- β-Al0.5In0.25Ga1.25O3/β-(AlxGa1−x)2O3 (x = 0.375) heterojunction, coherently strained to (001)-oriented β-In0.5Ga1.5O3: an ML model of a dielectric-dependent hybrid with spin–orbit coupling (remark: this method failed a lab check) hole barrier from the first layer into the second 0.10 eV
- P-3m1 CaMg2As2(0001) on Pm-3m BaZrO3(110): ML-r2SCAN+rVV10 (remark: this method failed a lab check) work of separation 1.02 J/m²